# Output of a DFT surrogate for possibly hypothetical materials

Q: What does an ML model of a dielectric-dependent hybrid+SOC give for a PbZr₀.₇₅Hf₀.₂₅O₃/Sr₀.₅Pb₀.₅ZrO₃ heterostructure (substrate: Sr₀.₅Pb₀.₅SnO₃(001)) (remark: this method failed a lab check)?
A: The VBM of the first layer relative to the second layer is -0.07 eV.

Q: What does an ML model of a dielectric-dependent hybrid+SOC give for a β-Al₀.₇₅In₀.₂₅GaO₃/β-In₀.₅Ga₁.₅O₃ heterostructure (substrate: β-Ga₂O₃(001)) (remark: this method failed a lab check)?
A: The VBM of the first layer relative to the second layer is -0.16 eV.

Task: estimate the ML model of a dielectric-dependent hybrid+SOC result for a β-Al₀.₇₅In₀.₂₅GaO₃/β-Al₀.₅Ga₁.₅O₃ heterostructure (substrate: β-Al₀.₂₅In₀.₅Ga₁.₂₅O₃(010)) (remark: this method failed a lab check).
Answer: VBM of the first layer relative to the second layer -0.08 eV

Q: What does an ML model of a dielectric-dependent hybrid+SOC give for a BaHf₀.₇₅Ti₀.₂₅O₃/BaSnO₃ heterostructure (substrate: Sr₀.₅Pb₀.₅Sn₀.₇₅Ti₀.₂₅O₃(001)) (remark: this method failed a lab check)?
A: The VBM of the first layer relative to the second layer is 0.32 eV.

Task: estimate the ML model of a dielectric-dependent hybrid+SOC result for a β-AlIn₀.₅Ga₀.₅O₃/β-Al₀.₇₅Ga₁.₂₅O₃ heterostructure (substrate: β-In₀.₂₅Ga₁.₇₅O₃(001)) (remark: this method failed a lab check).
Answer: VBM of the first layer relative to the second layer 0.00 eV

Task: estimate the ML model of a dielectric-dependent hybrid+SOC result for a PbHfO₃/Ca₀.₅Pb₀.₅Zr₀.₅Hf₀.₅O₃ heterostructure (substrate: BaTiO₃(001)) (remark: this method failed a lab check).
Answer: VBM of the first layer relative to the second layer -0.33 eV

Task: estimate the ML model of a dielectric-dependent hybrid+SOC result for a β-In₀.₅Ga₁.₅O₃/β-In₀.₂₅Ga₁.₇₅O₃ heterostructure (substrate: β-Ga₂O₃(−201)) (remark: this method failed a lab check).
Answer: VBM of the first layer relative to the second layer 0.18 eV

Task: estimate the ML model of a dielectric-dependent hybrid+SOC result for a K₀.₅Na₀.₅NbO₃/PbTiO₃ heterostructure (substrate: Sr₀.₅Pb₀.₅Zr₀.₂₅Ti₀.₇₅O₃(001)) (remark: this method failed a lab check).
Answer: VBM of the first layer relative to the second layer -1.03 eV

Task: estimate the ML model of a dielectric-dependent hybrid+SOC result for a BiScO₃/Sr₀.₅Ca₀.₅ZrO₃ heterostructure (substrate: LaScO₃(001)) (remark: this method failed a lab check).
Answer: VBM of the first layer relative to the second layer 1.28 eV

Q: What does an ML model of a dielectric-dependent hybrid+SOC give for a β-Ga₂O₃/β-AlIn₀.₂₅Ga₀.₇₅O₃ heterostructure (substrate: β-Al₀.₇₅Ga₁.₂₅O₃(−201)) (remark: this method failed a lab check)?
A: The VBM of the first layer relative to the second layer is 0.01 eV.

Q: What does an ML model of a dielectric-dependent hybrid+SOC give for a La₀.₅Y₀.₅Al₀.₂₅In₀.₇₅O₃/Ba₀.₅Ca₀.₅TiO₃ heterostructure (substrate: KTaO₃(001)) (remark: this method failed a lab check)?
A: The VBM of the first layer relative to the second layer is -0.11 eV.

Task: estimate the ML model of a dielectric-dependent hybrid+SOC result for a CaZr₀.₅Hf₀.₅O₃/LaAl₀.₅In₀.₅O₃ heterostructure (substrate: SrZrO₃(001)) (remark: this method failed a lab check).
Answer: VBM of the first layer relative to the second layer -0.40 eV

Task: estimate the ML model of a dielectric-dependent hybrid+SOC result for a CaZrO₃/CaHf₀.₅Sn₀.₅O₃ heterostructure (substrate: KNbO₃(001)) (remark: this method failed a lab check).
Answer: VBM of the first layer relative to the second layer 0.19 eV

Q: What does an ML model of a dielectric-dependent hybrid+SOC give for a β-Ga₂O₃/β-Al₁.₅In₀.₅O₃ heterostructure (substrate: β-Al₀.₇₅Ga₁.₂₅O₃(−201)) (remark: this method failed a lab check)?
A: The VBM of the first layer relative to the second layer is -0.01 eV.

Task: estimate the ML model of a dielectric-dependent hybrid+SOC result for BaTiO3/PbHf0.5Ti0.5O3 on NdGaO3(001) (remark: this method failed a lab check).
Answer: VBM of the first layer relative to the second layer -0.83 eV

Task: estimate the ML model of a dielectric-dependent hybrid+SOC result for a CaZr₀.₂₅Ti₀.₇₅O₃/LaScO₃ heterostructure (substrate: K₀.₅Ag₀.₅SbO₃(001)) (remark: this method failed a lab check).
Answer: VBM of the first layer relative to the second layer -0.12 eV